Estimated by a model fitted to DFT

ML-estimated r²SCAN+rVV10 run on film of Al(111) on BaS(100) (remark: this method failed a lab check: work of separation) finished: work of separation per unit area = 0.6 J m⁻²
ML-estimated r²SCAN+rVV10 run on film of Ho(0001) on SiC(111)A (F-43m) (remark: this method failed a lab check: work of separation) finished: work of separation per unit area = 4.5 J m⁻²
ML-estimated r²SCAN+rVV10 run on film of YF3(010) on FeSe2(001) finished: work of separation per unit area = 0.4 J m⁻²
ML-estimated r²SCAN+rVV10 run on film of Mo5Si3(110) on CoGa(110) finished: work of separation per unit area = 3.6 J m⁻²